# Approximate values from a learned model for real and hypothetical materials

Within ML-r2SCAN with hybrid band edges, the amorphous Tm2O3/Si insulator-semiconductor interface (remark: a learned potential made the glass; this method failed a lab check; 4f levels left out) is found to have an electron barrier of 1.60 eV.
Y(SeO3)2 (P21/c) was studied in ML-HSE06, where its estimated band gap equals 0.03 eV.
Within ML-r2SCAN+rVV10 with HSE06 band edges, Pnma Mg2SiO4(101) on Immm Sr2PdO3(001) is found to have a valence offset (film less substrate) of -1.79 eV.
amorphous Nb0.6Y0.4O2.1 on GaN was studied in ML-r2SCAN with hybrid band edges (remark: a learned potential made the glass; this method failed a lab check), where its electron barrier equals 1.04 eV.